These calculated values have been blurred a little, so none is exact.

Approximate HSE06 hybrid DFT | the complex formed by Zn on the Ga site and H in an interstitial position in InGaZnO₄ (P2/m, ordered alloy structure) | pairing energy (Fermi energy at mid-gap, energy released on pairing) | 0.44 eV
The approximate HSE06 hybrid DFT data give the pairing energy (Sn_Ga⁺¹ + V_N⁺¹ → (Sn_Ga–V_N)⁺², energy released on pairing) for Sn on Ga's site next to a vacancy of N in wurtzite GaN (P63mc) as 0.0 eV.
In the approximate HSE06 hybrid DFT description of F on O's site next to N on O's site in cubic Y2O3 (Ia-3), the pairing energy (Fermi energy at the conduction band edge, energy released on pairing) is about -0.6 eV.
Approximate HSE06 hybrid DFT pairing energy (V_As⁺¹ + V_B⁰ → (V_As–V_B)⁺¹, energy released on pairing) for the complex formed by an As-site vacancy and a B-site vacancy in c-BAs (remark: v_As–v_B can rearrange into a lower defect; v_As(+1) can rearrange into a lower defect): 2.2 eV.
